Estimated by a model fitted to DFT

We ran ML-estimated r2SCAN+rVV10 on Pd2Si (11−21) covered by La (001) (remark: this method has passed no lab check, and failed one on pairs that react) and found that its ideal work of separation (W_sep) is 2.77 J m-2.